Output of a DFT surrogate for known or invented materials.

Calculations on P63/mmc MoTe2(0001) on P31c Si3N4(10-10) with ML-r2SCAN+rVV10 with HSE06 band edges yield a valence band offset (MoTe2 relative to Si3N4) of 0.83 eV.
Calculations on a S antisite on the Tl site (STl) in PaTl4S4 (C2/m, #12) with ML-r2SCAN+rVV10 with HSE06 band edges (remark: further charges may be stable) yield a (+1/0) charge transition level above the VBM of 0.32 eV.